Within ML-DFT (r2SCAN), amorphous Si45La42Al13 oxide (remark: a learned potential made the glass) is found to have a low-frequency dielectric constant of 12.8. Within ML-DFT (r2SCAN), amorphous Si0.83Mg0.17O0.77N0.71 (remark: a learned potential made the glass) is found to have a low-frequency dielectric constant of 7.28. amorphous In2O3-Ga2O3-HfO2-ZrO2 (molar ratio 21:18.9:37.8:22.4) was studied in ML-DFT (r2SCAN) (remark: a learned potential made the glass), where its low-frequency dielectric constant equals 16.8. Within ML-DFT (r2SCAN), amorphous Si0.91La0.09O0.94N0.68 (remark: a learned potential made the glass) is found to have a low-frequency dielectric constant of 7.7. amorphous Nb2O5-Ga2O3-TiO2-Ta2O5 (molar ratio 52.2:15:23:9.7) was studied in ML-DFT (r2SCAN) (remark: a learned potential made the glass), where its low-frequency dielectric constant equals 20.4. amorphous Si46Hf45La9 oxide was studied in ML-DFT (r2SCAN) (remark: a learned potential made the glass), where its low-frequency dielectric constant equals 10.7. Within ML-DFT (r2SCAN), amorphous Ge61As34S5 (remark: a learned potential made the glass) is found to have a low-frequency dielectric constant of 22.4. Within ML-DFT (r2SCAN), amorphous Al2O3-Y2O3-Ta2O5 (molar ratio 72:19:9) (remark: a learned potential made the glass) is found to have a low-frequency dielectric constant of 11.6. amorphous TiO2-ZrO2-Nb2O5 (molar ratio 50:36.4:13.6) was studied in ML-DFT (r2SCAN) (remark: a learned potential made the glass), where its low-frequency dielectric constant equals 26.4. Within ML-DFT (r2SCAN), amorphous Al2O3-HfO2-Nb2O5 (molar ratio 40.8:46.2:13.1) (remark: a learned potential made the glass) is found to have a low-frequency dielectric constant of 14.3. Within ML-DFT (r2SCAN), amorphous Al2O3-In2O3 (31 mol% In2O3, balance Al2O3) (remark: a learned potential made the glass) is found to have a low-frequency dielectric constant of 10.8. amorphous Se76As15P9 was studied in ML-DFT (r2SCAN) (remark: a learned potential made the glass), where its low-frequency dielectric constant equals 10.2. Within ML-DFT (r2SCAN), amorphous Zr55Ge38Hf7 oxide (remark: a learned potential made the glass) is found to have a low-frequency dielectric constant of 15.9. amorphous Si52C33H12O3 (ρ = 2.064 g/cm³) was studied in ML-DFT (r2SCAN) (remark: a learned potential made the glass), where its low-frequency dielectric constant equals 10.1. amorphous Ta52Ni48 oxide was studied in ML-DFT (r2SCAN) (remark: a learned potential made the glass), where its low-frequency dielectric constant equals 16.5. Within ML-DFT (r2SCAN), amorphous SiO2-K2O-Na2O-P2O5 (molar ratio 54:24.8:13.1:8) (remark: a learned potential made the glass) is found to have a low-frequency dielectric constant of 6.19. Within ML-DFT (r2SCAN), amorphous SrO-SnO2 (molar ratio 83:17) (remark: a learned potential made the glass) is found to have a low-frequency dielectric constant of 13.7. amorphous SiO2-TeO2 (40 mol% TeO2, balance SiO2) was studied in ML-DFT (r2SCAN) (remark: a learned potential made the glass), where its low-frequency dielectric constant equals 8.4. Within ML-DFT (r2SCAN), amorphous GeO2-ZnO-Ga2O3-SnO2 (molar ratio 58.1:23.7:7.5:10.8) (remark: a learned potential made the glass) is found to have a low-frequency dielectric constant of 9.8. Within ML-DFT (r2SCAN), amorphous In2O3-Al2O3-Ga2O3 (27 mol% Al2O3 and 21 mol% Ga2O3, balance In2O3) (remark: a learned potential made the glass) is found to have a low-frequency dielectric constant of 13.1. Within ML-DFT (r2SCAN), amorphous Al0.73Ba0.22B0.05O0.56N0.56 (remark: a learned potential made the glass) is found to have a low-frequency dielectric constant of 11.1. amorphous SiO2-TiO2-SrO-Al2O3 (molar ratio 49.7:22.7:19.5:8.1) was studied in ML-DFT (r2SCAN) (remark: a learned potential made the glass), where its low-frequency dielectric constant equals 8.6. Within ML-DFT (r2SCAN), amorphous Sn58Sr23W19 oxide (remark: a learned potential made the glass) is found to have a low-frequency dielectric constant of 13.7. Within ML-DFT (r2SCAN), amorphous Te60Ge28As8Sn4 (remark: a learned potential made the glass) is found to have a low-frequency dielectric constant of 28.7. Within ML-DFT (r2SCAN), amorphous Te82Cr18 oxide (remark: a learned potential made the glass) is found to have a low-frequency dielectric constant of 22.3. Within ML-DFT (r2SCAN), amorphous SiO2-GeO2-B2O3 (molar ratio 78.5:16.8:4.7) (remark: a learned potential made the glass) is found to have a low-frequency dielectric constant of 3.99. Within ML-DFT (r2SCAN), amorphous S35Se30In24Ge11 (remark: a learned potential made the glass) is found to have a low-frequency dielectric constant of 13.5. Within ML-DFT (r2SCAN), amorphous Si36Ge9Te29Se26 (remark: a learned potential made the glass) is found to have a low-frequency dielectric constant of 10.0. Within ML-DFT (r2SCAN), amorphous B2O3-SiO2-WO3 (molar ratio 68.1:25.2:6.7) (remark: a learned potential made the glass) is found to have a low-frequency dielectric constant of 3.75. Within ML-DFT (r2SCAN), amorphous Al2O3-TiO2-SiO2-Y2O3 (molar ratio 37:26.7:25.2:11.1) (remark: a learned potential made the glass) is found to have a low-frequency dielectric constant of 11.2. amorphous Zr36La34Lu16Pb14 oxide was studied in ML-DFT (r2SCAN) (remark: a learned potential made the glass), where its low-frequency dielectric constant equals 23.1. amorphous Al2O3-B2O3-ZrO2 (molar ratio 46.8:33.3:19.8) was studied in ML-DFT (r2SCAN) (remark: a learned potential made the glass), where its low-frequency dielectric constant equals 7.9.